Surrogate-model predictions

With surrogate r2SCAN+rVV10, we obtain for Im-3m Fe(110) on I4/mmm Tb2O2Te(102) (remark: this method failed a lab check: work of separation) an interface separation energy of 1.62 J m-2.
With surrogate r2SCAN+rVV10, we obtain for Rh(111) on Ta2C(0001) (anti-CdI2 structure) (remark: this method has passed no lab check, and failed one on pairs that react) a work of interfacial separation per unit area of 6.36 J m-2.